AgScTe₃Zn (P2₁/m)
functional: ML-r2SCAN+rVV10
longitudinal sound velocity vL: 3.1 km s⁻¹

Cu3Al2P2O9(HPO4)(OH)2 (Cc)
functional: ML-DFT (r2SCAN)
longitudinal sound velocity vL: 7.1 km s⁻¹

Zn2NiIr (Fm-3m)
functional: ML-DFT (r2SCAN)
longitudinal sound velocity vL: 4.8 km s⁻¹

Ga₃NpRh₃Si₆ (P4/mmm)
functional: ML-DFT (r2SCAN)
longitudinal sound velocity vL: 5.6 km s⁻¹

Ta₅V₂ (I4/mmm)
functional: ML-DFT (r2SCAN)
longitudinal sound velocity vL: 4.3 km s⁻¹

CaInRhSrY (P4/mmm)
functional: ML-DFT (r2SCAN)
longitudinal sound velocity vL: 3.8 km s⁻¹

Mg₂MnO₇ (Pa3̄)
functional: ML-r2SCAN+U
longitudinal sound velocity vL: 7.5 km s⁻¹

KO₈RhW₂ (C2/c)
functional: ML-DFT (r2SCAN)
longitudinal sound velocity vL: 4.5 km s⁻¹

CuRuY (Imma)
functional: ML-DFT (r2SCAN)
longitudinal sound velocity vL: 4.8 km s⁻¹

potassium erbium tungstate (KErW₂O₈) (P2/c)
functional: ML-DFT (r2SCAN)
longitudinal sound velocity vL: 4.2 km s⁻¹

FeMnMoPd₁₀Rh₈Ti (Cmcm)
functional: ML-DFT (r2SCAN)
longitudinal sound velocity vL: 5.4 km s⁻¹

AuCu₂Mo₂Ni₁₅Sc₄ (P4/nmm)
functional: ML-DFT (r2SCAN)
longitudinal sound velocity vL: 5.7 km s⁻¹